Estimated by a model fitted to DFT

Formula & Theory & Remark & Result \\
\hline
MnAl(201) deposited on WC(11$\bar{2}$0) & ML-predicted r2SCAN+rVV10 & - & ideal work of separation (W$_{sep}$) 3.82 J m⁻² \\
V$_6$Si$_5$(011) deposited on Sb$_2$Te(0001) & ML-predicted r2SCAN+rVV10 & - & ideal work of separation (W$_{sep}$) 1.64 J m⁻² \\
RuB$_2$(110) deposited on Ta(100) & ML-predicted r2SCAN+rVV10 & - & ideal work of separation (W$_{sep}$) 4.94 J m⁻² \\
TaAs$_2$(20$\bar{1}$) deposited on Ge(110) & ML-predicted r2SCAN+rVV10 & this method failed a lab check: work of separation & ideal work of separation (W$_{sep}$) 1.57 J m⁻² \\
PdCoO$_2$(0001) deposited on Ca$_3$SnO(110) & ML-predicted r2SCAN+rVV10 & this method failed a lab check: work of separation & ideal work of separation (W$_{sep}$) 3.69 J m⁻² \\
PbBr$_2$(100) deposited on AgSbF$_6$(100) & ML-predicted r2SCAN+rVV10 & - & ideal work of separation (W$_{sep}$) 0.33 J m⁻² \\
Fm-3m Cu(110) on Pmc21 ScAlN2(110) [wurtzite (10-10)] & ML-predicted r2SCAN+rVV10 & this method failed a lab check: work of separation & ideal work of separation (W$_{sep}$) 1.94 J m⁻² \\
Ru$_2$Si(100) deposited on Pb(100) & ML-predicted r2SCAN+rVV10 & - & ideal work of separation (W$_{sep}$) 2.56 J m⁻² \\
P4/mmm MnPd(001) on I4/mcm Ni2B(101) & ML-predicted r2SCAN+rVV10 & - & ideal work of separation (W$_{sep}$) 3.95 J m⁻² \\
ZnSnP$_2$(101) deposited on BaZnO$_2$(01$\bar{1}$2) & ML-predicted r2SCAN+rVV10 & - & ideal work of separation (W$_{sep}$) 1.36 J m⁻² \\
CuPd(110) on Al-ended Ti2AlC(0001) (211 MAX structure) & ML-predicted r2SCAN+rVV10 & this method has passed no lab check, and failed one on pairs that react & separation work 4 J m⁻² \\
NiTe$_2$(0001) deposited on Co$_2$MnAl(111) & ML-predicted r2SCAN+rVV10 & - & ideal work of separation (W$_{sep}$) 2.84 J m⁻² \\
Fm-3m Pt(110) on Fm-3m MgSe(100) & ML-predicted r2SCAN+rVV10 & this method failed a lab check: work of separation & ideal work of separation (W$_{sep}$) 1.74 J m⁻² \\
Ni(111) deposited on RbTmS$_2$(10$\bar{1}$1) & ML-predicted r2SCAN+rVV10 & this method failed a lab check: work of separation & ideal work of separation (W$_{sep}$) 1.15 J m⁻² \\
Ti$_8$C$_5$(01$\bar{1}$2) deposited on CdSnAs$_2$(100) & ML-predicted r2SCAN+rVV10 & this method failed a lab check: work of separation & ideal work of separation (W$_{sep}$) 1.8 J m⁻² \\
RuSb$_2$(110) deposited on ScAl$_3$C$_3$(0001) & ML-predicted r2SCAN+rVV10 & - & ideal work of separation (W$_{sep}$) 1.83 J m⁻² \\
Nb$_3$B$_4$(001) deposited on Na$_3$OCl(100) & ML-predicted r2SCAN+rVV10 & this method failed a lab check: work of separation & ideal work of separation (W$_{sep}$) 2.12 J m⁻² \\
Fd-3m ScNi2(100) on I4/mmm In(001) & ML-predicted r2SCAN+rVV10 & - & ideal work of separation (W$_{sep}$) 2.7 J m⁻² \\
Bi$_2$Ru$_2$O$_7$(111) deposited on ScS(100) & ML-predicted r2SCAN+rVV10 & - & ideal work of separation (W$_{sep}$) 3.17 J m⁻² \\
P63/mmc Lu(10-10) on I41/amd Sn(101) & ML-predicted r2SCAN+rVV10 & - & ideal work of separation (W$_{sep}$) 2.71 J m⁻² \\
NiAl(110) deposited on ScPt$_3$(110) & ML-predicted r2SCAN+rVV10 & - & ideal work of separation (W$_{sep}$) 4.47 J m⁻² \\
F-43m ZnSe(110) on Pnnm OsSb2(101) & ML-predicted r2SCAN+rVV10 & - & ideal work of separation (W$_{sep}$) 0.84 J m⁻² \\
Ni$_3$P(110) deposited on LaSe(100) & ML-predicted r2SCAN+rVV10 & - & ideal work of separation (W$_{sep}$) 1.93 J m⁻² \\
Cu$_2$CdSiS$_4$(110) deposited on 4H SiC(10$\bar{1}$0) & ML-predicted r2SCAN+rVV10 & - & ideal work of separation (W$_{sep}$) 1.91 J m⁻² \\